an ML model of the study of adsorption in HSE06 (starting from r²SCAN's structures) gives the (111) La3SbN surface (space group Cmmm, no. 65) an adsorption energy E_ads of O at the HSE06 level of -3.11 eV.
ML-HSE06 predicts that the point defect I_O in K3VO3S (space group P21/m, no. 11) (remark: further charges may be stable) has a (+/0) donor level above the valence band of 2.05 eV.
ML-r²SCAN+rVV10 predicts that C2H3BF4CsN (space group P21/c) has an estimated band gap of 7.02 eV.
ML-r2SCAN gives the (110) YNi4Ag surface (space group F-43m, no. 216) an E_surf of 1.90 J/m^2.
ML-HSE06 gives the (10-2) C2H5O6P surface (space group P21/c, no. 14) (from the bulk band edges) a valence band maximum below the vacuum level of 8.33 eV.
ML-r²SCAN and r²SCAN+rVV10 gives K2MoO2S2 (space group C2/c) an electronic part of the relative permittivity (εel) of 3.52.
ML-r2SCAN gives AgCu2VSe4 (space group P-42m) a hole effective mass mp* of 0.70 m_0.
ML-r2SCAN predicts that the (12-32) OMo7 surface (space group R-3m, no. 166) has an E_surf of 2.79 J/m^2.